Surrogate-model predictions for materials that may not exist (not simulated directly)

| Compound | Symmetry | System | Method | Remark | Result |
|---|---|---|---|---|---|
| LuSiO | R-3m | (01-15) surface, from the bulk band edges | ML-r²SCAN | - | ionization potential 4.1 eV |
| TlLaTeS | R-3m | (0001) surface, from the bulk band edges | ML-r2SCAN+rVV10 | - | ionization potential 4.2 eV |
| Bi (elemental bismuth) | No. 225 | dilute Ti impurity | ML-r²SCAN | - | ΔH_sol (elemental solute reference) 0.7 eV |
| 4H-SiC with an amorphous La0.9Ga0.1O1.09N0.27 overlayer | - | - | ML-r2SCAN with hybrid band edges | a learned potential made the glass; this method failed a lab check | conduction band offset (La0.9Ga0.1O1.09N0.27 minus 4H-SiC) -0.1 eV |